Output of a DFT surrogate for materials that may not exist (not calculations).

ReFeCu2 [P-1, triclinic] was studied in ML-r2SCAN, where its largest site-resolved magnetic moment equals 2.87 Bohr magnetons.
Within ML-r2SCAN, Zr9ScNi2N5 [Pm-3m, cubic] is found to have a largest site-resolved magnetic moment of 0.45 Bohr magnetons.
Within ML-r2SCAN, Ag4Fe2InGdO8 [C2/m, monoclinic] is found to have a largest site-resolved magnetic moment of 6.5 Bohr magnetons.
Y8Al7IrO24 [P-1] was studied in ML-r2SCAN+U, where its largest site-resolved magnetic moment equals 0.84 Bohr magnetons.